A fitted model's guesses for materials that may not exist

We ran ML-r²SCAN+rVV10 on amorphous Si53N16C20B11 at 2.835 g/cm³ (remark: a learned potential made the glass; the potential biases the coordination) and found that its average CN is 3.8.
We ran ML-r2SCAN on Sc4LaGa2 (R-3m) and found that its lowest bulk plasmon energy is 12.9 eV.
When BrH4CsCl4 (#88) is calculated with ML-r²SCAN+rVV10 shifted to the HSE06 gap, the n (E ∥ c, λ = 589 nm) is 1.62.
When CaZnBN (#129) is calculated with ML-r2SCAN, the E_coh is 4.42 eV/atom.
When Cd(NH3)2I2 (#12) is calculated with ML-r²SCAN+rVV10, the predicted minimum direct band gap with spin-orbit coupling is 3.28 eV.
We ran ML-r2SCAN on LaZn2Al5 (#71) and found that its reflectivity at 450 nm is 68.1 %.
When CsKHgO2 (I4mm) is calculated with ML-r²SCAN with spin–orbit coupling, the spin-orbit-induced spin splitting in the conduction band is 3.6 meV.
We ran ML-r²SCAN+rVV10 on InHfTe2 (#164) and found that its absorptive part of the interband relative permittivity at 1.25 eV is 13.5.
When La2VO2 (#217) is calculated with ML-PBEsol, the atomic volume is 18.4 Å³/atom.
We ran ML-r²SCAN with spin–orbit coupling on C28H18N4O2 (#2) and found that its valence-band spin-splitting energy is 0.00 meV.
When Cs3In2P3 (#61) is calculated with ML-r²SCAN+rVV10 shifted to the HSE06 gap, the direct contribution to the absorption coefficient at 589 nm is 2.1 per μm.
We ran ML-HSE06 on KHC4O4Br2 (#1) and found that its double refraction is 0.256.